Surrogate-model predictions

Task: estimate the ML-estimated r2SCAN+rVV10 result for tetragonal TaRu (101) on orthorhombic Ta3S2 (010).
Answer: work of separation (WoS) 2.03 J m-2

Task: estimate the ML-estimated r2SCAN+rVV10 result for hexagonal YCuO2 (10-10) on orthorhombic BaPdS2 (010).
Answer: work of separation (WoS) 0.63 J m-2

Q: What does ML-estimated r2SCAN+rVV10 give for copper (001) in contact with tantalum carbide (110) (rock salt structure) (remark: this method has passed no lab check, and failed one on pairs that react)?
A: The interfacial cleavage energy is 3.67 J m-2.

Q: What does ML-estimated r2SCAN+rVV10 give for Pnma BaCu2Se2(001) on Pnma TlAgTe(001)?
A: The work of separation (WoS) is 0.92 J m-2.

Q: What does ML-estimated r2SCAN+rVV10 give for titanium disilicide (111) (Fddd) on cubic calcium telluride (100) (remark: this method failed a lab check: work of separation)?
A: The work of separation (WoS) is 0.49 J m-2.

Task: estimate the ML-estimated r2SCAN+rVV10 result for cubic lanthanum monoselenide (100) on orthorhombic strontium indate (001) (remark: this method failed a lab check: work of separation).
Answer: work of separation (WoS) 1.43 J m-2

Task: estimate the ML-estimated r2SCAN+rVV10 result for cubic TmAu (110) on cubic PtAl (110).
Answer: work of separation (WoS) 3.2 J m-2

Q: What does ML-estimated r2SCAN+rVV10 give for monoclinic lanthanum disilicate (011) on tetragonal Si3Ge (110) [diamond structure (100)]?
A: The work of separation (WoS) is 1.35 J m-2.

Task: estimate the ML-estimated r2SCAN+rVV10 result for tetragonal titanium aluminide (001) on hexagonal SrAgP (10-10) (remark: this method failed a lab check: work of separation).
Answer: work of separation (WoS) 1.62 J m-2

Q: What does ML-estimated r2SCAN+rVV10 give for cubic silver (100) on cubic Mo3Ge (110)?
A: The work of separation (WoS) is 2.8 J m-2.

Q: What does ML-estimated r2SCAN+rVV10 give for tetragonal tin (101) on hexagonal titanium diboride (10-11)?
A: The work of separation (WoS) is 1.95 J m-2.

Q: What does ML-estimated r2SCAN+rVV10 give for tetragonal tin (101) on cubic praseodymium dihydride (111)?
A: The work of separation (WoS) is 1.28 J m-2.

Task: estimate the ML-estimated r2SCAN+rVV10 result for monoclinic Ir4Si5 (001) on cubic thallium chloride (110) (remark: this method failed a lab check: work of separation).
Answer: work of separation (WoS) 0.94 J m-2

Task: estimate the ML-estimated r2SCAN+rVV10 result for trigonal strontium metaantimonate (10-12) on tetragonal Sr2ZnN2 (001).
Answer: work of separation (WoS) 1.37 J m-2

Q: What does ML-estimated r2SCAN+rVV10 give for tetragonal niobium phosphide (103) on tetragonal magnesium fluoride (110) (remark: this method failed a lab check: work of separation)?
A: The work of separation (WoS) is 0.35 J m-2.

Q: What does ML-estimated r2SCAN+rVV10 give for P41212 TeO2(101) on F-43m GaN(110)?
A: The work of separation (WoS) is 1.17 J m-2.

Q: What does ML-estimated r2SCAN+rVV10 give for rhombohedral germanium telluride (11-20) on orthorhombic gadolinium aluminate (100)?
A: The work of separation (WoS) is 0.49 J m-2.

Task: estimate the ML-estimated r2SCAN+rVV10 result for cubic ThGe (100) on hexagonal osmium (0001).
Answer: work of separation (WoS) 3.63 J m-2

Q: What does ML-estimated r2SCAN+rVV10 give for P63/mmc Zn(0001) on Fm-3m Ca(110)?
A: The work of separation (WoS) is 1.58 J m-2.

Task: estimate the ML-estimated r2SCAN+rVV10 result for orthorhombic yttrium monosilicide (010) on tetragonal lanthanum oxytelluride (102) (remark: this method failed a lab check: work of separation).
Answer: work of separation (WoS) 1.2 J m-2

Task: estimate the ML-estimated r2SCAN+rVV10 result for orthorhombic Ti9Se2 (010) on tetragonal strontium peroxide (001) (remark: this method failed a lab check: work of separation).
Answer: work of separation (WoS) 4.83 J m-2

Task: estimate the ML-estimated r2SCAN+rVV10 result for I4/mcm KN3(112) on P-4m2 Si3Ge(210) [diamond structure (310)].
Answer: work of separation (WoS) 1.02 J m-2

Task: estimate the ML-estimated r2SCAN+rVV10 result for orthorhombic Pd7Se4 (010) on tetragonal TiGa3 (001).
Answer: work of separation (WoS) 2.73 J m-2

Q: What does ML-estimated r2SCAN+rVV10 give for cubic iridium (110) on tetragonal barium tungstate (112) (remark: this method failed a lab check: work of separation)?
A: The work of separation (WoS) is 1.09 J m-2.

Task: estimate the ML-estimated r2SCAN+rVV10 result for hexagonal tungsten mononitride (10-10) on cubic indium phosphide (110) (remark: this method failed a lab check: work of separation).
Answer: work of separation (WoS) 0.59 J m-2

Task: estimate the ML-estimated r2SCAN+rVV10 result for cubic zirconium carbide (100) on rhombohedral barium hexafluorostannate (01-12) (remark: this method failed a lab check: work of separation).
Answer: work of separation (WoS) 0.93 J m-2

Q: What does ML-estimated r2SCAN+rVV10 give for monoclinic niobium ditelluride (20-1) on cubic lithium bromide (100) (remark: this method failed a lab check: work of separation)?
A: The work of separation (WoS) is 0.23 J m-2.

Task: estimate the ML-estimated r2SCAN+rVV10 result for cubic thorium (111) on tetragonal TiAlN2 (001) [rock salt (100)].
Answer: work of separation (WoS) 2.11 J m-2

Task: estimate the ML-estimated r2SCAN+rVV10 result for cubic gold (110) on rhombohedral barium hexafluorogermanate (10-10) (remark: this method failed a lab check: work of separation).
Answer: work of separation (WoS) 0.31 J m-2

Task: estimate the ML-estimated r2SCAN+rVV10 result for hexagonal tungsten disulfide (0001) on rhombohedral chromium tribromide (0001).
Answer: work of separation (WoS) 0.24 J m-2

Task: estimate the ML-estimated r2SCAN+rVV10 result for orthorhombic Sr3As4 (110) on tetragonal Ba3In2O6 (001).
Answer: work of separation (WoS) 0.77 J m-2

Task: estimate the ML-estimated r2SCAN+rVV10 result for cubic YPt3 (111) on cubic palladium (100).
Answer: work of separation (WoS) 3.5 J m-2